# Learned estimates of DFT results for materials that may not exist (not simulated directly)

1. Im-3m Na(110) on Fm-3m CaS(100): ML-r2SCAN+rVV10 with HSE06 band edges (remark: this method failed a lab check) electron barrier 0.35 eV
2. film of pyrite-type PdAs$_{2}$(100) on rhombohedral Bi$_{2}$Se$_{3}$(0001): ML-r2SCAN+rVV10 with HSE06 band edges (remark: this method failed a lab check) electron barrier -0.74 eV
3. film of β-Ta$_{2}$N(10$\bar{1}$0) on hexagonal SrP(10$\bar{1}$0): ML-r2SCAN+rVV10 with HSE06 band edges (remark: this method failed a lab check) electron barrier 0.27 eV
4. film of tetragonal Zr$_{5}$Te$_{4}$(110) on orthorhombic Rb$_{2}$S$_{3}$(110): ML-r2SCAN+rVV10 with HSE06 band edges (remark: this method failed a lab check) electron barrier 1.15 eV
5. Fd-3m TiW(110) [bcc (110)] on Pnma Sr2Ge(010): ML-r2SCAN+rVV10 with HSE06 band edges (remark: this method failed a lab check) electron barrier 0.14 eV
6. film of cubic YZn(110) on 1:2 ordered perovskite Ba$_{3}$MgNb$_{2}$O$_{9}$(0001): ML-r2SCAN+rVV10 with HSE06 band edges (remark: this method failed a lab check) electron barrier 0.16 eV
7. Im-3m Ta(110) on Fdd2 Ag2O3(010): ML-r2SCAN+rVV10 with HSE06 band edges (remark: this method failed a lab check) electron barrier 0.36 eV
8. film of δ-Ni$_{2}$Si(001) on corundum-type Mg$_{4}$Nb$_{2}$O$_{9}$(0001): ML-r2SCAN+rVV10 with HSE06 band edges (remark: this method failed a lab check) electron barrier 1.41 eV
9. film of fcc Pt(100) on triclinic HfZrO$_{4}$(110) [baddeleyite (110)], coincidence cell 3: ML-r2SCAN+rVV10 with HSE06 band edges (remark: this method failed a lab check) electron barrier 2.68 eV
10. film of hexagonal AuSn(0001) on rhombohedral LaAlO$_{3}$(01$\bar{1}$2): ML-r2SCAN+rVV10 with HSE06 band edges (remark: this method failed a lab check) electron barrier 2.46 eV
11. film of fcc Pd(110) on hexagonal AlN(11$\bar{2}$0): ML-r2SCAN+rVV10 with HSE06 band edges (remark: this method failed a lab check) electron barrier 3.40 eV
12. film of hexagonal WN(0001) on hexagonal AlN(10$\bar{1}$0): ML-r2SCAN+rVV10 with HSE06 band edges (remark: this method failed a lab check) electron barrier 2.68 eV
13. film of hexagonal Zr$_{5}$Ge$_{3}$(10$\bar{1}$0) on cubic GaP(110): ML-r2SCAN+rVV10 with HSE06 band edges (remark: this method failed a lab check) electron barrier 1.20 eV
14. film of orthorhombic CaAg(010) on tetragonal KAlF$_{4}$(001): ML-r2SCAN+rVV10 with HSE06 band edges (remark: this method failed a lab check) electron barrier 1.98 eV
15. film of hexagonal Mg(0001) on rhombohedral Ga$_{2}$O$_{3}$(0001): ML-r2SCAN+rVV10 with HSE06 band edges (remark: this method failed a lab check) electron barrier 0.30 eV
16. film of tetragonal NbP(001) on tetragonal NiSi$_{3}$P$_{4}$(102): ML-r2SCAN+rVV10 with HSE06 band edges (remark: this method failed a lab check) electron barrier 0.59 eV
17. film of bcc Nb(110) on tetragonal ZnGa$_{2}$S$_{4}$(100): ML-r2SCAN+rVV10 with HSE06 band edges (remark: this method failed a lab check) electron barrier 1.54 eV
18. film of α-MoGe$_{2}$(001) on cubic BaZrO$_{3}$(100): ML-r2SCAN+rVV10 with HSE06 band edges (remark: this method failed a lab check) electron barrier 1.28 eV
19. film of tetragonal V$_{5}$Si$_{3}$(101) on hexagonal SrP(10$\bar{1}$0): ML-r2SCAN+rVV10 with HSE06 band edges (remark: this method failed a lab check) electron barrier 0.20 eV
20. film of tetragonal TiAl$_{3}$(112) on orthorhombic GeAsSe(001), coincidence cell 2: ML-r2SCAN+rVV10 with HSE06 band edges (remark: this method failed a lab check) electron barrier 1.05 eV
21. film of fluorite-type PtIn$_{2}$(111) on rhombohedral CaPdF$_{6}$(01$\bar{1}$2): ML-r2SCAN+rVV10 with HSE06 band edges (remark: this method failed a lab check) electron barrier 0.88 eV
22. film of orthorhombic RuB$_{2}$(110) on cubic LiBr(110), coincidence cell 2: ML-r2SCAN+rVV10 with HSE06 band edges (remark: this method failed a lab check) electron barrier 3.20 eV
23. film of hexagonal LiPd(10$\bar{1}$1) on hexagonal MoS$_{2}$(0001): ML-r2SCAN+rVV10 with HSE06 band edges (remark: this method failed a lab check) electron barrier 0.47 eV
24. film of monoclinic NbTe$_{2}$(20$\bar{1}$) on cuprite Cu$_{2}$O(110): ML-r2SCAN+rVV10 with HSE06 band edges (remark: this method failed a lab check) electron barrier 1.20 eV
25. film of TaN(10$\bar{1}$0) (P$\bar{6}$m2) on mullite-type Bi$_{2}$Al$_{4}$O$_{9}$(010): ML-r2SCAN+rVV10 with HSE06 band edges (remark: this method failed a lab check) electron barrier 1.68 eV
26. film of rhombohedral B$_{13}$C$_{2}$(0001) on rhombohedral FeBO$_{3}$(0001): ML-r2SCAN+rVV10 with HSE06 band edges (remark: this method failed a lab check) electron barrier 1.07 eV
27. film of hexagonal NbSi$_{2}$(0001) on orthorhombic In$_{4}$Se$_{3}$(010): ML-r2SCAN+rVV10 with HSE06 band edges (remark: this method failed a lab check) electron barrier 0.06 eV
28. film of cubic YH$_{2}$(111) on rhombohedral NaNO$_{3}$(0001): ML-r2SCAN+rVV10 with HSE06 band edges (remark: this method failed a lab check) electron barrier 0.75 eV
29. film of β-Mo$_{2}$N(001) on tetragonal BaS$_{3}$(100): ML-r2SCAN+rVV10 with HSE06 band edges (remark: this method failed a lab check) electron barrier 1.29 eV
30. film of hexagonal LiPd(10$\bar{1}$1) on orthorhombic CsPbBr$_{3}$(010): ML-r2SCAN+rVV10 with HSE06 band edges (remark: this method failed a lab check) electron barrier 0.44 eV
31. P4/mmm FePt(101) on P63mc AlN(11-20): ML-r2SCAN+rVV10 with HSE06 band edges (remark: this method failed a lab check) electron barrier 3.07 eV
32. film of tetragonal MoSi$_{2}$(101) on monoclinic Ta$_{2}$O$_{5}$(100): ML-r2SCAN+rVV10 with HSE06 band edges (remark: this method failed a lab check) electron barrier 0.51 eV